{"formula": "Pr2ThO4Te", "sg": "P4/mmm, No. 123", "xc": "ML-DD-r²SCANH with spin-orbit coupling", "remark": "4f levels left out", "estimated energy gap [eV]": 2.81}
{"formula": "Au3InSb2", "sg": "I4/mmm", "xc": "ML-r2SCAN meta-GGA", "formation energy from the elements [eV atom⁻¹]": -0.06}
{"formula": "Sb2Te3 monolayer contacted by RhTe2", "xc": "ML-r²SCAN+rVV10 with HSE06 band edges", "remark": "this method failed a lab check", "n-SBH [eV]": 0.24}
{"formula": "Sc3AlBi4O12", "sg": "Cm", "xc": "ML-G0W0 with spin-orbit coupling", "estimated energy gap [eV]": 3.65}
{"formula": "MnV12Zn5Fe2Co2", "sg": "Pm-3, No. 200", "xc": "ML-r²SCAN, quasi-harmonic to first order", "r²SCAN orientation-averaged coefficient of linear thermal expansion at 300 K [10⁻⁶/K]": 9.3}
{"formula": "Mn3Cu2Ge3Te4Se4", "sg": "R-3m", "xc": "ML-r²SCAN+rVV10", "estimated energy gap [eV]": 0.14}
{"formula": "amorphous SiO2/HfO2 with an oxide layer of 75% Ti and 25% Tc", "xc": "ML-r2SCAN meta-GGA", "remark": "a learned potential made the glass; this method failed a lab check; the HfO2 is largely crystalline", "threshold-voltage change (ΔVTH) [V]": -0.243}
{"formula": "CrFeGaO4", "sg": "P4122", "xc": "ML-r²SCAN+U", "remark": "without LO-TO splitting", "maximum zone-center phonon frequency (no LO-TO splitting) [cm^-1]": 700}